Output of a DFT surrogate for known or invented materials (not simulated directly):

ML-HSE06 hybrid DFT run on Tl2HfSe3 (P21/m), Nb on Hf's site (remark: further charges may be stable) finished: (0/-) level's depth below the conduction band minimum = 0.39 eV
ML-HSE06 hybrid DFT run on monoclinic LaAs2 (P2_1/c), C-on-As substitution (CAs) (remark: further charges may be stable) finished: (0/-) level's depth below the conduction band minimum = 0.12 eV